{"compound": "(In2O3)0.242(ZrO2)0.353(ZnO)0.34(Ga2O3)0.065 glass", "method": "ML-r²SCAN+rVV10", "remark": "a learned potential made the glass", "elastic modulus (E) [GPa]": 111}
{"compound": "amorphous Hf51Fe27La22 oxide", "method": "ML-r²SCAN+rVV10", "remark": "a learned potential made the glass", "elastic modulus (E) [GPa]": 113}